{"formula": "La₂O₃-HfO₂-ZrO₂ glass (33.1 mol% ZrO₂ and 22.7 mol% La₂O₃, balance HfO₂)", "xc": "ML-r²SCAN+rVV10", "remark": "a learned potential made the glass", "avg. CN of cations": 6.6}